Machine-learning estimates for possibly hypothetical materials (not first-principles results).

Calculations on CaScO2F [P4/mmm] with ML-r2SCAN meta-GGA yield an electron mass (in the ab plane) of 0.72 m_e.